ML-r2SCAN gives Mg3SiO (Imma) a hole effective mass along [001] of 0.35 mₑ.
ML-r2SCAN+rVV10 predicts that CaY2Po4 (C2/m) has a hole effective mass along [001] of 0.50 mₑ.
ML-r2SCAN gives Rb3CsTl2H6 (P-3m1) a hole effective mass along [001] of 0.43 mₑ.
ML-r2SCAN predicts that Ag2TeF6 (P42/mnm) has a hole effective mass along [001] of 3.3 mₑ.
ML-r2SCAN+U predicts that Zr2O2F3 (Cc) has a hole effective mass along [001] of 3.8 mₑ.
ML-r2SCAN+rVV10 gives Cs5NaScInCu2Br12 (I-42m) a hole effective mass along [001] of 3.9 mₑ.
ML-r2SCAN gives Ac4O2Te3F2 (P42/mcm) a hole effective mass along [001] of 6.1 mₑ.
ML-r2SCAN+U gives SrNi2Si2O7 (Fmm2) a hole effective mass along [001] of 7.4 mₑ.
ML-r2SCAN gives CaMgC4O4 (Pnnm) a hole effective mass along [001] of 4.1 mₑ.
ML-r2SCAN+rVV10 gives SbRb2Au3P2 (R-3m) a hole effective mass along [001] of 0.56 mₑ.
ML-r2SCAN+rVV10 predicts that Ag2SiCl6 (R-3) has a hole effective mass along [001] of 5.5 mₑ.
ML-r2SCAN gives Sr5P2OS (Cmc21) a hole effective mass along [001] of 1.22 mₑ.
ML-r2SCAN gives Hg2SnS3F2 (Pnma) a hole effective mass along [001] of 2.74 mₑ.
ML-r2SCAN+U+rVV10 predicts that Rb3Fe2AgMoCl13 (C2) has a hole effective mass along [001] of 7.8 mₑ.
ML-r2SCAN+rVV10 predicts that Tl2YInCl6 (Cccm) has a hole effective mass along [001] of 1.58 mₑ.
ML-r2SCAN+rVV10 predicts that Cs2Tl2RuWI12 (P63mc) has a hole effective mass along [001] of 2.86 mₑ.
ML-r2SCAN+rVV10 predicts that IBr3 (Pmmn) has a hole effective mass along [001] of 2.25 mₑ.
ML-r2SCAN predicts that CoHgOSe (P4bm) has a hole effective mass along [001] of 3.6 mₑ.
ML-r2SCAN gives ZnPtV2O8 (P-3m1) a hole effective mass along [001] of 3.1 mₑ.
ML-r2SCAN+rVV10 gives Cs2RbK6P3 (P-3m1) a hole effective mass along [001] of 5.1 mₑ.
ML-r2SCAN predicts that Al7W8TcO32 (Cm) has a hole effective mass along [001] of 6.3 mₑ.
ML-r2SCAN+rVV10 predicts that ordered AlSb0.5As0.5 (P-4m2) has a hole effective mass along [001] of 0.64 mₑ.
ML-r2SCAN+rVV10 predicts that SrSeO2 (P-421m) has a hole effective mass along [001] of 2.93 mₑ.
ML-r2SCAN+rVV10 gives ordered TlTe0.5S1.5 (Pnma) a hole effective mass along [001] of 1.13 mₑ.